Estimates from a network trained on simulations for possibly hypothetical materials:

At the ML model of the study of adsorption in HSE06+D4 (starting from r2SCAN's structures) level, hexagonal Li2B3C3(10-12) in P6_3/mcm, No. 193 shows an E_ads of OH (HSE06+D4) of -1.5 eV.